The numbers that follow are not calculations or measurements: all are machine-learned estimates of what the specified method would give. Some random noise has been added.

For one B atom in an interstitial position at the junction of BaSi and Ge (111) (remark: an idealized interface), the ML-predicted DFT (r2SCAN) best-site segregation energy is -2.17 eV.
Next is an extra vanadium atom between lattice sites located at the Ge (001)/Os boundary (remark: an idealized interface), where ML-predicted DFT (r2SCAN) puts the bulk-to-interface transfer energy (dopant energy at the best interface site minus that in the semiconductor) at -3.3 eV.
For one Al atom in an interstitial position at the interface of Si (110) with an overlayer of NbH2 (relaxed from COD 9009022) (remark: an idealized interface), we find the ML-predicted DFT (r2SCAN) interface segregation energy (referenced to the dopant inside the semiconductor, negative if the best interface site attracts it) to be -2.83 eV.
When the Er/Si (110) heterointerface hosting interstitial N (remark: an idealized interface) is treated with ML-predicted DFT (r2SCAN), the segregation energy is -2.3 eV.
The table lists the ML-predicted DFT (r2SCAN) bulk-to-interface transfer energy (dopant energy at the best interface site minus that in the semiconductor) for the S-on-Si substitution in the interfacial region of a-Al0.7Ca0.3O1.35/SiGe3 (001) (remark: an idealized interface; a learned potential made the glass) as -2.6 eV.
For the S-on-Si substitution at the plane of contact between Mo (bcc) and SiGe (110) (remark: an idealized interface), the ML-predicted DFT (r2SCAN) segregation energy (minimum dopant energy over interface sites minus its energy within the semiconductor) is -2.84 eV.
System: Nb at an interstitial site where NbGe2 (CrSi2 type) meets Si (111) (remark: an idealized interface); functional: ML-predicted DFT (r2SCAN); interface segregation energy (referenced to the dopant inside the semiconductor, negative if the best interface site attracts it): -2.8 eV.
The ML-predicted DFT (r2SCAN) prediction for the segregation energy of an extra vanadium atom between lattice sites at an interface site in the alpha-FeSi2 (tetragonal)/Ge (001) stack (remark: an idealized interface) is about -3.9 eV.
